Machine-learning estimates, not calculations

Crystal	Method	Remark	Work of separation [J m-2]
BiTi8O7(010)/Xe(111)	ML-estimated r2SCAN+rVV10	this method failed a lab check: work of separation	0.27